Surrogate-model predictions

Migration of interstitial hafnium in ZnSe (space group F-43m) (zinc-blende, charge 0) was studied in estimated r2SCAN, where its migration barrier equals 1.36 eV. Within surrogate HSE06, the Cu_La-Si_La complex in hexagonal La2O3 (space group P-3m1) is found to have an energy released by the reaction Cu_La(+1) + Si_La(+1) → Cu_La–Si_La(+2) of 0.53 eV. The B_Mg substitutional defect adjacent to the P-on-O substitution in rock-salt MgO was studied in ML-HSE06, where its pair binding energy at total charge +2 equals 1.77 eV. An iron atom occupying an indium site paired with magnesium replacing an indium atom in bixbyite In2O3 was studied in ML-predicted HSE06, where its binding energy associated with Fe_In(0) + Mg_In(0) → Fe_In–Mg_In(0) equals 0.44 eV. Within ML-HSE06, a complex of boron on the silicon site and a N_i interstitial in silicon is found to have a binding energy (positive if they attract) (between neutral defects) of 1.73 eV. Within surrogate HSE06, the interstitial W atom in the +1 charge state in ZnS (zinc-blende) is found to have an energy barrier for diffusion (excluding formation) of 0.97 eV. C in place of one O atom next to S at an O site in wurtzite ZnO was studied in ML-HSE06, where its E_B (neutral) equals 0.44 eV. The +3 state of Al on interstitial sites in bulk 2H-MoS2 was studied in ML-estimated r2SCAN, where its energy barrier for diffusion (excluding formation) equals 1.21 eV. Within estimated HSE06, Al on Ga's site next to interstitial Na in beta-Ga2O3 is found to have a binding energy (positive if they attract) (Al_Ga(0) + Na_i(+1) → Al_Ga–Na_i(+1)) of 0.03 eV. Within ML-predicted HSE06, Mo_i [+3] in Al2O3 (space group C2/m) (θ-phase) is found to have a diffusion barrier of 1.75 eV. One F atom in place of a host As atom paired with S substituting for As at nearest-neighbour distance in zinc-blende BAs was studied in ML-estimated HSE06, where its binding energy (positive if they attract) (F_As(+1) + S_As(+1) → F_As–S_As(+2)) equals 0.1 eV. Within ML-estimated HSE06, a complex of C at an O site and a H interstitial in tetragonal SrTiO3 (space group I4/mcm) (remark: shallow levels aren't counted) is found to have a E_C − ε(+1/-1) of 0.66 eV. Be occupying one C site in the first coordination shell of a single Sb atom replacing C in C (space group Fd-3m) was studied in ML-estimated HSE06, where its pair binding energy for a Fermi level at mid-gap equals 2.53 eV. Interstitial W atoms, q = 0 in Si2N2O (orthorhombic) was studied in estimated r2SCAN, where its migration barrier equals 1.01 eV. Migration of interstitial palladium in GaAs (space group F-43m) (zinc-blende, charge 0) was studied in ML-r2SCAN, where its hopping barrier for long-range diffusion equals 0.38 eV. Indium replacing a hafnium atom beside a C_Zr substitution in HfZrO4 (space group Pc) (an ordered alloy) was studied in estimated HSE06, where its association energy for C_Zr(-2) + In_Hf(-1) → C_Zr–In_Hf(-3) equals 0.1 eV.